These calculated values have been blurred a little, so none is exact

{"compound": "monoclinic HfO2", "space_group": "P21/c", "system": "substitutional Sr on the Hf sublattice beside N substituting for O", "method": "approximate HSE06", "pair binding energy at total charge +2 [eV]": 2.85}
{"compound": "wurtzite AlN", "space_group": "P63mc", "system": "complex of substitutional zinc on the aluminum sublattice and a V_Al vacancy", "method": "approximate HSE06", "remark": "Zn_Al–v_Al can rearrange into a lower defect; v_Al can rearrange into a lower defect", "binding energy (positive if they attract) (between neutral defects) [eV]": 0.56}
{"compound": "orthorhombic YF3", "system": "interstitial Zr atom [+4]", "method": "approximate r2SCAN", "remark": "The lowest form's or the saddle's largest moves, in the smaller cell and then in HSE06, add up to over 0.8 Å, so HSE06's value is less sure", "migration barrier (along [0 1 0]) [eV]": 1.8}
{"compound": "TiO2", "system": "interstitially diffusing In carrying total charge +3, anatase", "method": "approximate r2SCAN", "migration barrier (in all three dimensions) [eV]": 1.31}
{"compound": "tetragonal SrTiO3", "space_group": "I4/mcm", "system": "Na on Sr's site next to Sc on Ti's site", "method": "approximate HSE06", "remark": "sensitive to the host's soft mode; the perfect host can distort, which the reference lacks; the host may rearrange around Na_Sr–Sc_Ti(0)", "transition level above valence band (0/-2) [eV]": 0.75}
{"compound": "silicon", "system": "Pd on Si's site", "method": "approximate HSE06", "thermodynamic 0/-1 level above the valence band [eV]": 0.67}
{"compound": "alpha-Al2O3", "system": "Zn on the Al site next to the Al vacancy", "method": "approximate HSE06", "remark": "Zn_Al–v_Al(+1) can rearrange into a lower defect; Zn_Al–v_Al can rearrange into a lower defect; the host may rearrange around v_Al(+1); v_Al can rearrange into a lower defect", "binding energy (positive if they attract) (Zn_Al(0) + v_Al(+1) → Zn_Al–v_Al(+1)) [eV]": 0.36}
{"compound": "quartz-type GeO2", "system": "S atom occupying an O site", "method": "approximate HSE06", "ε(+1/0) referenced to the valence band edge [eV]": 1.96}
{"compound": "4H-SiC", "system": "first-neighbour pair formed by substitutional Si on the C site and O at an interstitial site", "method": "approximate HSE06", "remark": "the host may rearrange around Si_C–O_i(+4); Si_C–O_i(+4) may not be converged", "charge-conserving binding energy for Si_C(+1) + O_i(+1) + 2 h⁺ → Si_C–O_i(+4) [eV]": 2.99}
{"compound": "Ga2O3", "space_group": "C2/m", "system": "Mg_Ga with a neighbouring V_Ga with charge -4, β-phase", "method": "approximate HSE06", "remark": "The guest and the vacancy have formal charges of one sign, so they may repel, and be kept together only by the definition", "long-range migration barrier (along [0 1 0]) [eV]": 1.64}
{"compound": "zinc-blende CdTe", "system": "P_Te-V_Cd complex", "method": "approximate HSE06", "remark": "the host may rearrange around P_Te–v_Cd(+1); the host may rearrange around P_Te–v_Cd(-1); P_Te–v_Cd can rearrange into a lower defect", "transition level above valence band (+1/-1) [eV]": 0.52}
{"compound": "hexagonal GaN", "system": "1NN complex of an empty Ga lattice site with substitutional Mg on the Ga site", "method": "approximate HSE06", "remark": "Mg_Ga–v_Ga(-4) may not be converged; Mg_Ga–v_Ga can rearrange into a lower defect", "ε(-3/-4) measured down from the conduction band edge [eV]": 0.41}
{"compound": "rhombohedral perovskite LaAlO3", "system": "Ca on La's site next to interstitial H", "method": "approximate HSE06", "location of ε(0/-2) above the valence band edge [eV]": 4.97}
{"compound": "α-quartz SiO2", "system": "one Li atom in an interstitial position and the C-on-O substitution on neighbouring sites", "method": "approximate HSE06", "remark": "C_O–Li_i(+1) is lower with its parts further apart", "+1/0 charge-state transition energy above the VBM [eV]": 3.5}
{"compound": "2H-WS2", "space_group": "P63/mmc", "system": "C on S's site next to N on S's site", "method": "approximate HSE06", "remark": "C_S–N_S(-2) has its parts in two layers", "binding energy (positive if they attract) (C_S(-1) + N_S(-1) → C_S–N_S(-2)) [eV]": -0.09}
{"compound": "Hf0.5Zr0.5O2 in hafnia's polar orthorhombic form, with Hf and Zr in alternate (001) planes", "system": "Pt_i with charge 0", "method": "approximate HSE06", "hopping barrier for long-range diffusion (along [1 0 0]) [eV]": 0.85}